K2MgSe2 (space group Ibam) by ML-r2SCAN+rVV10 → ΔHf -1.4 eV per atom
Ni9GaTl2 (space group P4/mmm, tetragonal) by ML-r2SCAN → modulus of rigidity (G) 65 GPa